1. Zr4Nb7FeC12 (Immm): ML-DFT (r2SCAN) ħω_p (intraband, unscreened) 3.2 eV
2. ScTi2AlNi3Au6 (Cmmm): ML-DFT (r2SCAN) ħω_p (intraband, unscreened) 3.6 eV
3. Fe2PtCu (I4/mmm): ML-DFT (r2SCAN) ħω_p (intraband, unscreened) 6.3 eV
4. Zn3AgMo8Ir9Rh27 (P4/mmm): ML-DFT (r2SCAN) ħω_p (intraband, unscreened) 4.9 eV
5. Sc2WPt9 (P4/mmm): ML-DFT (r2SCAN) ħω_p (intraband, unscreened) 2.6 eV
6. Y2TaSe (P4/mmm): ML-DFT (r2SCAN) ħω_p (intraband, unscreened) 3.5 eV
7. ZrNi3As2 (C2/m): ML-r²SCAN+rVV10 ħω_p (intraband, unscreened) 2.5 eV
8. TaNiZn4 (P-1): ML-DFT (r2SCAN) ħω_p (intraband, unscreened) 3.8 eV